# Neural-network predictions for possibly hypothetical materials (not simulated directly)

formula & space group & theory & θ_Debye [K] \\
\hline
Pr2MgPd4Bi3 & P-4m2 & ML-r²SCAN & 173 \\
Sc5RuCu4 & P4/mmm & ML-r²SCAN & 374 \\
Cu4Ge3O8 & R-3m & ML-r²SCAN & 466 \\
NiCu2Ca & P4/mmm & ML-r²SCAN & 344 \\